Estimated by a model fitted to DFT

ML-estimated HSE06 gives Sb substituting for Al and C occupying one N site side by side in wurtzite AlN (remark: shallow levels aren't counted) a thermodynamic +1/-1 level above the valence band of 4.37 eV.

ML-predicted HSE06 predicts that the As_Ga-S_P pair in zinc-blende GaP (F-43m) (remark: shallow levels aren't counted) has a +2/+1 level, VBM-referenced of 0.1 eV.

ML-predicted HSE06 gives potassium replacing a silicon atom paired with a fluorine atom at an interstitial site in 4H-SiC (remark: shallow levels aren't counted) a transition level above valence band (-3/-4) of 2.79 eV.

ML-predicted HSE06 gives Ti on In's site next to a vacancy of P in zinc-blende InP (remark: shallow levels aren't counted) a 0/-1 level, VBM-referenced of 1.16 eV.

estimated HSE06 predicts that O in place of one C atom next to an extra, interstitial Cl atom in diamond (C) (remark: shallow levels aren't counted) has a 0/-1 level, VBM-referenced of 3.28 eV.

estimated HSE06 gives interstitial O beside La in place of one Zr atom in HfZrO4 (Pc) (an ordered alloy) (remark: shallow levels aren't counted) a position of the +2/+1 level above the VBM of 0.65 eV.

estimated HSE06 predicts that La at a site normally held by Zr adjacent to the K_Zr substitutional defect in monoclinic ZrO2 (remark: shallow levels aren't counted) has a 0/-2 level relative to the VBM of 1.19 eV.

ML-HSE06 predicts that a complex of Be at a site normally held by In and Sc substituting for In at nearest-neighbour separation in bixbyite In2O3 (Ia-3) (remark: shallow levels aren't counted) has a location of ε(+2/+1) above the valence band edge of 0.46 eV.

ML-HSE06 gives a complex of Hf substituting for Si and Ag at a site normally held by Si at nearest-neighbour separation in β-Si3N4 (P63/m) (remark: shallow levels aren't counted) a (+1/0) level measured from the valence band maximum of 0.13 eV.

ML-estimated HSE06 predicts that Al on the Hf sublattice next to an extra Cu atom between lattice sites in polar orthorhombic HfO2 (remark: shallow levels aren't counted) has a transition level above valence band (-2/-4) of 6.03 eV.

ML-estimated HSE06 gives Sr on La's site next to interstitial Cl in hexagonal La2O3 (P-3m1) (remark: shallow levels aren't counted) a location of ε(0/-1) above the valence band edge of 2.67 eV.

surrogate HSE06 gives the Ag_Ga-Sn_Ga complex in InGaZnO4 (P2/m) (an ordered alloy) (remark: shallow levels aren't counted) a +1/0 thermodynamic level (from VBM) of 0.55 eV.

estimated HSE06 gives a single La atom replacing Ga adjacent to Hf occupying one Ga site in β-Ga2O3 (remark: shallow levels aren't counted) an energy of the +2/+1 transition above the valence band top of 0.32 eV.

ML-predicted HSE06 gives the Ta-on-Mo substitution next to a single Ti atom replacing Mo in bulk 2H-MoS2 (remark: shallow levels aren't counted) a transition level above valence band (-1/-2) of 0.61 eV.

ML-HSE06 gives a Cu atom at an interstitial site beside Ta at a Ga site in In0.5Ga0.5As, with In and Ga in alternate (001) planes (the real alloy is mostly random) (remark: shallow levels aren't counted) a thermodynamic charge transition level (+3/+2) from the valence band of 0.08 eV.

estimated HSE06 gives a nearest-neighbor pair of a vacant W site and substitutional Mn on the W sublattice in 2H-WSe2 (remark: shallow levels aren't counted) a transition level above valence band (-1/-2) of 1.07 eV.

ML-predicted HSE06 predicts that the nearest-neighbour pair of the As_Al substitutional defect and Mg on the Al sublattice in θ-Al2O3 (remark: shallow levels aren't counted) has a -1/-3 charge-state transition energy above the VBM of 6.24 eV.

ML-estimated HSE06 gives Sb substituting for B beside a Be atom occupying a B site in zinc-blende BAs (remark: shallow levels aren't counted) a position of the 0/-1 level above the VBM of 1.74 eV.

surrogate HSE06 predicts that a Ga atom occupying a Si site next to Sc on the Ge site in SiGe, ordered as zinc blende (the real alloy is random) (remark: shallow levels aren't counted) has a 0/-1 charge-state transition energy above the VBM of 0.17 eV.

ML-predicted HSE06 predicts that the Ca_Ga-Cl_i pair in zinc-blende GaAs (remark: shallow levels aren't counted) has a transition level for 0/-2 relative to the VBM of 1.03 eV.

ML-predicted HSE06 predicts that substitutional Ti on the Mg sublattice next to an extra, interstitial N atom in B1 MgO (remark: shallow levels aren't counted) has a E(0/-1) − E_VBM of 5.78 eV.

ML-predicted HSE06 gives the first-neighbour pair formed by Ca occupying one Sn site and Li substituting for Sn in rutile SnO2 (remark: shallow levels aren't counted) an energy of the -3/-4 transition above the valence band top of 2.47 eV.

surrogate HSE06 gives Y at a B site paired with a Li interstitial in h-BN (P63/mmc) (remark: shallow levels aren't counted) a transition level for 0/-1 relative to the VBM of 4.89 eV.

estimated HSE06 gives the S_O substitutional defect adjacent to Y substituting for Al in rhombohedral LaAlO3 (remark: shallow levels aren't counted) a +2/0 charge-state transition energy above the VBM of 1.67 eV.